A fitted model's guesses for real and hypothetical materials (not calculations).

| Formula | Symmetry | Functional | Elastic constant (C13) [GPa] |
|---|---|---|---|
| monoclinic Hf2Cd3Te2Se5 | Cc | ML-r2SCAN+rVV10 | 28 |
| tetragonal Mg3HfRh4 | I4/mmm | ML-DFT-r2SCAN | 99 |
| rhombohedral EuNi5In | R-3m | ML-DFT-r2SCAN | 83 |
| hexagonal Be8Al7V3Co8 | P-62m | ML-DFT-r2SCAN | 81 |
| hexagonal V5P3N | P63/mcm | ML-DFT-r2SCAN | 124 |
| Ca3Pt3Zn | Cmcm | ML-DFT-r2SCAN | 59 |
| AlCrRe6Si4 | P4/mmm | ML-DFT-r2SCAN | 179 |
| Ca2Ni3Pt | R-3m | ML-DFT-r2SCAN | 77 |
| trigonal Ti2Ni4P3 | P-3m1 | ML-r2SCAN+rVV10 | 126 |
| BaMg4Y2 | R-3m | ML-DFT-r2SCAN | 14 |
| Mg2Ir3Zn3 | Amm2 | ML-DFT-r2SCAN | 109 |
| orthorhombic Hf2Mn4V5Ge2Rh2 | Imm2 | ML-DFT-r2SCAN | 81 |
| tetragonal Y4Pt3Ga16 | P4/mmm | ML-DFT-r2SCAN | 62 |
| Fe2Ni4W3O12 | P-1 | ML-DFT-r2SCAN | 125 |
| monoclinic Zn2GeF6 | C2/c | ML-r2SCAN+rVV10 | 24 |
| ZrAl5Zn8CuRu | P-3m1 | ML-DFT-r2SCAN | 65 |